ML estimates for possibly hypothetical materials

hexagonal LuNa3Si2O7 (space group P63/m) by ML-r2SCAN → net magnetic moment 0.00 μB per atom
Na2O(111)/LuVO4(110) stack by ML-r2SCAN+rVV10 → interface dipole -2.0 eV
K7SrBi2Ga15S30 (space group R32) by ML-r2SCAN shifted to the HSE06 gap → onset of direct absorption at 1 per μm 3.5 eV
Fm-3m Rb2Se(111) on Pm-3m AuZn(111) by ML-r2SCAN+rVV10 → shortest distance across 2.5 Å